Rough figures, taken from calculations and perturbed at random

approximate r2SCAN gives the +2 state of mobile interstitial S in hexagonal La2O3 a migration energy (within the (0 0 1) plane) of 1.37 eV. approximate HSE06 predicts that the first-neighbour pair formed by substitutional Cl on the O site and the O interstitial in monoclinic ZrO2 (remark: Cl_O–O_i(+5) has rearranged away from the named sites; the host may rearrange around Cl_O–O_i(+5); Cl_O–O_i(+5) may not be converged; Cl_O–O_i(+3) has rearranged away from the named sites) has a transition level above valence band (+5/+3) of 0.46 eV. approximate r2SCAN predicts that Ti_i, q = +4 in 3C-SiC has a migration barrier (in all three dimensions) of 3.58 eV. approximate HSE06 predicts that a nearest-neighbor pair of a missing oxygen atom and nitrogen at an oxygen site in Hf0.5Zr0.5O2 in hafnia's polar orthorhombic form, with Hf and Zr in alternate (001) planes (remark: a level of N_O–v_O may be missing) has a 0/-1 charge-state transition energy above the VBM of 4.08 eV.